# A fitted model's guesses for real and hypothetical materials

formula	space group	theory	estimated band gap [eV]
Rb2WO2F4	Ama2, No. 40	ML-HSE06 hybrid DFT	5.80
Ba(P3)F	P-6m2, No. 187	ML-PBE0	1.68
C11H8FNO	P-1	ML-HSE06 hybrid DFT	3.60
MgPaAsC	P4/nmm, No. 129	ML-HSE06 hybrid DFT	0.41
SrAlH4I	C2/m, No. 12	ML-HSE06 hybrid DFT	4.33
SrCaMg4N4	P-3m1, No. 164	ML-HSE06 hybrid DFT	2.92
S4H8CrF2Se2O2	P1, No. 1	ML-HSE06 hybrid DFT	1.28
BeMnW2O8	P42/m, No. 84	ML-GW (G0W0@HSE06)	4.68